# Values estimated by a neural network for materials that may not exist (not first-principles results)

ML-HSE06 + spin-orbit coupling run on Si0.09375Ge0.90625/AlAs0.9375P0.0625 on GaAs(001) (remark: this method failed a lab check) finished: band offset CBM(AlAs0.9375P0.0625) − CBM(Si0.09375Ge0.90625) = -0.07 eV
ML-HSE06 + spin-orbit coupling run on junction between In0.625Al0.375As0.6875Sb0.3125 and In0.3125Al0.625Ga0.0625As0.375Sb0.625 (substrate: GaSb(110)) (remark: this method failed a lab check) finished: band offset CBM(In0.3125Al0.625Ga0.0625As0.375Sb0.625) − CBM(In0.625Al0.375As0.6875Sb0.3125) = 0.56 eV
ML-HSE06 + spin-orbit coupling run on junction between In0.5Al0.5As0.75Sb0.25 and AlSb (substrate: GaSb(001)) (remark: this method failed a lab check) finished: band offset CBM(AlSb) − CBM(In0.5Al0.5As0.75Sb0.25) = 0.73 eV
ML-HSE06 + spin-orbit coupling run on junction between InGaAs (In content 12.5%) and Ge (substrate: Si0.75Ge0.25(001)) (remark: this method failed a lab check) finished: band offset CBM(Ge) − CBM(In0.125Ga0.875As) = 0.14 eV
ML-HSE06 + spin-orbit coupling run on junction between InGaN (In content 12.5%) and ZnO (substrate: GaN(0001)) (remark: this method failed a lab check) finished: band offset CBM(ZnO) − CBM(In0.125Ga0.875N) = -0.02 eV
ML-HSE06 + spin-orbit coupling run on ZnS0.4375Te0.5625/Al0.75Ga0.25As on InAs(110) (remark: this method failed a lab check) finished: band offset CBM(Al0.75Ga0.25As) − CBM(ZnS0.4375Te0.5625) = -0.04 eV
ML-HSE06 + spin-orbit coupling run on junction between AlSb and AlGaAs (Al content 18.75%) (substrate: InP(110)) (remark: this method failed a lab check) finished: band offset CBM(Al0.1875Ga0.8125As) − CBM(AlSb) = -0.48 eV
ML-HSE06 + spin-orbit coupling run on Si0.09375Ge0.90625/AlAs0.625Sb0.375 on In0.3125Ga0.6875As(001) (remark: this method failed a lab check) finished: band offset CBM(AlAs0.625Sb0.375) − CBM(Si0.09375Ge0.90625) = 0.31 eV
ML-HSE06 + spin-orbit coupling run on Ge/GaAs0.9375Sb0.0625 on GaAs(110) (remark: this method failed a lab check) finished: band offset CBM(GaAs0.9375Sb0.0625) − CBM(Ge) = -0.02 eV
ML-HSE06 + spin-orbit coupling run on junction between InGaAs (In content 31.25%) and ZnMgSe (Zn content 93.75%) (substrate: InP(001)) (remark: this method failed a lab check) finished: band offset CBM(Zn0.9375Mg0.0625Se) − CBM(In0.3125Ga0.6875As) = 0.57 eV
ML-HSE06 + spin-orbit coupling run on In0.375Ga0.625P/Si on Al0.375Ga0.625As(001) (remark: this method failed a lab check) finished: band offset CBM(Si) − CBM(In0.375Ga0.625P) = -0.80 eV
ML-HSE06 + spin-orbit coupling run on junction between InGaAs (In content 25%) and In0.25Ga0.75As0.4375P0.5625 (substrate: In0.045Ga0.955As(001)) (remark: this method failed a lab check) finished: band offset CBM(In0.25Ga0.75As0.4375P0.5625) − CBM(In0.25Ga0.75As) = 0.32 eV
ML-HSE06 + spin-orbit coupling run on GaSb/Hg0.0625Cd0.9375Se on InAs(110) (remark: this method failed a lab check) finished: band offset CBM(Hg0.0625Cd0.9375Se) − CBM(GaSb) = -0.77 eV
ML-HSE06 + spin-orbit coupling run on junction between GaAsSb (Sb content 25%) and InAlP (In content 75%) (substrate: InP(001)) (remark: this method failed a lab check) finished: band offset CBM(In0.75Al0.25P) − CBM(GaAs0.75Sb0.25) = 0.37 eV
ML-HSE06 + spin-orbit coupling run on junction between CdTe and HgCdTe (Hg content 6.25%) (substrate: CdTe(001)) (remark: this method failed a lab check) finished: band offset CBM(Hg0.0625Cd0.9375Te) − CBM(CdTe) = -0.09 eV
ML-HSE06 + spin-orbit coupling run on junction between CdS and In0.25Al0.75As0.875P0.125 (substrate: In0.875Al0.125As(001)) (remark: this method failed a lab check) finished: band offset CBM(In0.25Al0.75As0.875P0.125) − CBM(CdS) = 0.71 eV
ML-HSE06 + spin-orbit coupling run on junction between Zn0.875Cd0.125Se0.1875Te0.8125 and In0.8125Al0.1875As0.25P0.75 (substrate: InP(001)) (remark: this method failed a lab check) finished: band offset CBM(In0.8125Al0.1875As0.25P0.75) − CBM(Zn0.875Cd0.125Se0.1875Te0.8125) = -0.65 eV
ML-HSE06 + spin-orbit coupling run on junction between In0.75Al0.1875Ga0.0625As and In0.625Al0.375As0.75Sb0.25 (substrate: InP0.875Sb0.125(001)) (remark: this method failed a lab check) finished: band offset CBM(In0.625Al0.375As0.75Sb0.25) − CBM(In0.75Al0.1875Ga0.0625As) = 0.31 eV
ML-HSE06 + spin-orbit coupling run on junction between In0.5625Al0.1875Ga0.25As and CdSSe (Se content 56.25%) (substrate: InP(001)) (remark: this method failed a lab check) finished: band offset CBM(CdS0.4375Se0.5625) − CBM(In0.5625Al0.1875Ga0.25As) = -0.18 eV
ML-HSE06 + spin-orbit coupling run on In0.3125Ga0.6875As0.375Sb0.625/GaSb on GaSb(001) (remark: this method failed a lab check) finished: band offset CBM(GaSb) − CBM(In0.3125Ga0.6875As0.375Sb0.625) = 0.45 eV
ML-HSE06 + spin-orbit coupling run on Zn0.875Mg0.125Se/In0.25Al0.75As0.5P0.5 on AlAs0.5P0.5(001) (remark: this method failed a lab check) finished: band offset CBM(In0.25Al0.75As0.5P0.5) − CBM(Zn0.875Mg0.125Se) = -0.03 eV
ML-HSE06 + spin-orbit coupling run on junction between CdS and InGaSb (In content 6.25%) (substrate: InAs(001)) (remark: this method failed a lab check) finished: band offset CBM(In0.0625Ga0.9375Sb) − CBM(CdS) = 0.53 eV
ML-HSE06 + spin-orbit coupling run on Si0.125Ge0.875/GaAs on Si(110) (remark: this method failed a lab check) finished: band offset CBM(GaAs) − CBM(Si0.125Ge0.875) = 0.19 eV
ML-HSE06 + spin-orbit coupling run on junction between Al0.375Ga0.625As0.5625Sb0.4375 and GaAsP (P content 56.25%) (substrate: In0.5625Ga0.4375As(110)) (remark: this method failed a lab check) finished: band offset CBM(GaAs0.4375P0.5625) − CBM(Al0.375Ga0.625As0.5625Sb0.4375) = -0.49 eV
ML-HSE06 + spin-orbit coupling run on junction between In0.5Al0.5As0.5Sb0.5 and In0.5Al0.0625Ga0.4375As (substrate: In0.9375Al0.0625As(001)) (remark: this method failed a lab check) finished: band offset CBM(In0.5Al0.0625Ga0.4375As) − CBM(In0.5Al0.5As0.5Sb0.5) = -0.74 eV
ML-HSE06 + spin-orbit coupling run on junction between MgS0.25Se0.625Te0.125 and ZnSTe (Te content 81.25%) (substrate: GaSb(001)) (remark: this method failed a lab check) finished: band offset CBM(ZnS0.1875Te0.8125) − CBM(MgS0.25Se0.625Te0.125) = -0.08 eV
ML-HSE06 + spin-orbit coupling run on junction between InGaSb (In content 37.5%) and InAsP (P content 25%) (substrate: InP(001)) (remark: this method failed a lab check) finished: band offset CBM(InAs0.75P0.25) − CBM(In0.375Ga0.625Sb) = -0.69 eV
ML-HSE06 + spin-orbit coupling run on junction between InAs and InAlAs (In content 68.75%) (substrate: GaAs(001)) (remark: this method failed a lab check) finished: band offset CBM(In0.6875Al0.3125As) − CBM(InAs) = 0.48 eV
ML-HSE06 + spin-orbit coupling run on junction between In0.9375Ga0.0625As0.3125P0.6875 and InAsP (P content 18.75%) (substrate: InAs0.75P0.25(001)) (remark: this method failed a lab check) finished: band offset CBM(InAs0.8125P0.1875) − CBM(In0.9375Ga0.0625As0.3125P0.6875) = -0.22 eV
ML-HSE06 + spin-orbit coupling run on junction between Ge and GaAsP (P content 37.5%) (substrate: Si0.25Ge0.75(001)) (remark: this method failed a lab check) finished: band offset CBM(GaAs0.625P0.375) − CBM(Ge) = 0.16 eV
ML-HSE06 + spin-orbit coupling run on junction between In0.625Ga0.375As0.5625P0.4375 and GaAsSb (Sb content 12.5%) (substrate: GaAs(001)) (remark: this method failed a lab check) finished: band offset CBM(GaAs0.875Sb0.125) − CBM(In0.625Ga0.375As0.5625P0.4375) = 0.20 eV
ML-HSE06 + spin-orbit coupling run on junction between InGaSb (In content 43.75%) and AlGaSb (Al content 18.75%) (substrate: GaSb(001)) (remark: this method failed a lab check) finished: band offset CBM(Al0.1875Ga0.8125Sb) − CBM(In0.4375Ga0.5625Sb) = 0.24 eV